# Properties predicted by machine learning for known or invented materials (not calculations)

Compound & Space group & System & Functional & Remark & Result \\
\hline
KNaBi2Te4 & P2/m & - & ML-G0W0 with spin-orbit coupling & - & estimated energy gap 1.17 eV \\
Li8AmO6 & P-1 & - & ML-r2SCAN & - & low-frequency dielectric constant 11.8 \\
CaMnCl6 & C2 & - & ML-r²SCAN+U+rVV10 & - & hole eff. mass 3.7 m₀ \\
amorphous Ta40Zr26Nb25Hf9 oxide & - & - & ML-r²SCAN+rVV10 & a learned potential made the glass & Young's modulus 98 GPa \\
LaNi4Rh & Cmmm & neutral vacancy on the Rh sublattice (VRh), Rh-rich & ML-r2SCAN & - & energy of formation 1.59 eV \\
Dy3Bi3B2O12 & Cc & - & ML-r2SCAN & - & high-frequency dielectric constant 4.67 \\
Al(111)–monolayer HfS2 interface & - & - & ML-r²SCAN+rVV10 with HSE06 band edges & this method failed a lab check & n-SBH 0.28 eV \\
Im-3m Na(110) on Pnma Cr3C(010) & - & - & ML-r²SCAN+rVV10 & this method failed a lab check & work per unit area to separate the interface into two free surfaces 1.58 J/m^2 \\